## Ti3C4 in C2/m, C migration by the vacancy mechanism, path: the easiest
ML-r2SCAN+rVV10 on a learned potential's paths results
activation energy for migration: 1.54 eV